These calculated values have been blurred a little, so none is exact.

The approximate r2SCAN+rVV10 with HSE06 band edges value of the n-type Schottky barrier height for a film of LaZn5(10-10) (P6/mmm) on CaAgAs(10-10) (P-62m) (remark: this method failed a lab check: a barrier's change between two metals on one substrate) is about -0.44 eV.
Using approximate r2SCAN with HSE06 band edges, we find that the n-type Schottky barrier height for RhGa on AlGaN2(0001) (remark: this method failed its lab check) is 1.4 eV.
The n-type Schottky barrier height that approximate r2SCAN with HSE06 band edges assigns to cadmium/gallium phosphide (001) (remark: this method failed a lab check: a barrier's change between two contacts on one III–V crystal; this method failed a lab check: a barrier's change between two nitrides or other such compounds on Si or Ge) is about 1.6 eV.
System: a film of titanium disilicide (021) (Cmcm) on SrCaGe(100) (Pnma) (remark: this method failed a lab check: a barrier's change between two metals on one substrate); functional: approximate r2SCAN+rVV10 with HSE06 band edges; n-type Schottky barrier height: about 0.77 eV.
Approximate r2SCAN with HSE06 band edges | lead/gallium arsenide (001) (remark: this method failed a lab check: a barrier's change between two contacts on one III–V crystal; this method failed a lab check: a barrier's change between two nitrides or other such compounds on Si or Ge) | n-type Schottky barrier height | 0.63 eV
The approximate r2SCAN+rVV10 with HSE06 band edges value of the n-type Schottky barrier height for a film of PdCu3(110) (Pm-3m) on dicalcium silicate (010) (Pnma) (remark: this method failed a lab check: a barrier's change between two metals on one substrate) is 2.24 eV.
In the approximate r2SCAN with hybrid band edges description of the amorphous Ti0.9Sc0.1O1.95/1L-MoTe2 insulator-semiconductor interface (remark: a learned potential made the glass; this method failed its lab check), the CBO (Ti0.9Sc0.1O1.95 relative to MoTe2) is 0.16 eV.
Approximate r2SCAN with HSE06 band edges puts the n-type Schottky barrier height for Zr2Ga/silicon(110) (remark: this method failed its lab check) at about 0.20 eV.
For the n-type Schottky barrier height of tin triphosphide/diamond(001) (remark: this method failed its lab check), approximate r2SCAN with HSE06 band edges yields about 3.0 eV.
Entry for monolayer h-BN on Sn(101): approximate r2SCAN+rVV10 with HSE06 band edges n-type Schottky barrier height = about 2.69 eV.
The predicted n-type Schottky barrier height for Pt(111) on La2O3(0001) (A-type sesquioxide structure), using approximate r2SCAN+rVV10 with HSE06 band edges, is about 2.9 eV.
Within approximate r2SCAN+rVV10 with HSE06 band edges, the n-type Schottky barrier height for a film of lanthanum monotelluride (100) (Fm-3m) on MgPSe3(0001) (R-3) (remark: this method failed a lab check: a barrier's change between two metals on one substrate) comes to about 0.66 eV.
The approximate r2SCAN+rVV10 with HSE06 band edges value of the n-type Schottky barrier height for a film of indium(001) (I4/mmm) on barium trisulfide (001) (P-42_1m) (remark: this method failed a lab check: a barrier's change between two metals on one substrate) is 1.05 eV.
